Calculated results with some random noise added

Calculations on chlorine in an interstitial position neighboring carbon on a lattice site in diamond cubic Si with approximate HSE06 (remark: the host may rearrange around C_Si–Cl_i(0)) yield a (+1/0) CTL below the CBM of 0.28 eV. With approximate HSE06, we obtain for an oxygen monovacancy neighboring germanium at the silicon position in low quartz (SiO2) (remark: Ge_Si–v_O(+2) may not be converged) a (+2/0) CTL below the CBM of 6.01 eV. Calculations on silicon at the hafnium position neighboring nitrogen at the oxygen position in HfO2 (Pca21, orthorhombic) with approximate HSE06 (remark: some electrons of N_O–Si_Hf(-2) may be the host's own; some electrons of N_O–Si_Hf(-3) may be the host's own) yield a (-2/-3) CTL below the CBM of 0.76 eV. Calculations on silicon at the scandium position neighboring nitrogen at the oxygen position in cubic Sc2O3 (Ia-3, cubic) with approximate HSE06 yield a (+4/+3) CTL below the CBM of 4.11 eV. With approximate HSE06, we obtain for the oxygen self-interstitial neighboring tantalum at the hafnium position in HfZrO4 (Pc, monoclinic) (an ordered alloy) a (-1/-2) CTL below the CBM of 0.97 eV. With approximate HSE06, we obtain for zirconium at the aluminum position neighboring silicon at the aluminum position in α-Al2O3 (R-3c, rhombohedral) (remark: some electrons of Si_Al–Zr_Al(-3) may be the host's own) a (-2/-3) CTL below the CBM of 0.75 eV. Calculations on hydrogen in an interstitial position neighboring silicon at the gallium position in hexagonal GaN with approximate HSE06 yield a (+2/0) CTL below the CBM of 1.04 eV. With approximate HSE06, we obtain for C on Si's site next to a vacancy of N in β-Si3N4 (P63/m) (remark: C_Si–v_N can rearrange into a lower defect) a (+1/0) CTL below the CBM of 2.82 eV. With approximate HSE06, we obtain for the oxygen self-interstitial neighboring chlorine at the oxygen position in monoclinic ZrO2 (P21/c, monoclinic) (remark: Cl_O–O_i(+5) has rearranged away from the named sites; the host may rearrange around Cl_O–O_i(+5); Cl_O–O_i(+5) may not be converged; Cl_O–O_i(+3) has rearranged away from the named sites) a (+5/+3) CTL below the CBM of 4.72 eV.